Hf5B2 [I4/mmm], (102) surface | an ML model of the study of adsorption in HSE06+D4 (starting from r2SCAN's structures) | adsorption energy of nitrogen from HSE06 with the D4 dispersion correction -3.60 eV
non-crystalline C-P (11 at.% P, balance C) | ML-r2SCAN (remark: a learned potential made the glass) | density (d) 4.32 g/cc
P4/mmm TiAl(110) on P4/nmm BiOF(001) | ML-r2SCAN+rVV10 (remark: this method failed a lab check) | work of separation 1.35 J m⁻²
film of P6₃/mmc InGaO₃(0001) on R3̄m CaCN₂(011̄2) | ML-r2SCAN+rVV10 with HSE06 band edges | valence band step from the substrate to the film -1.88 eV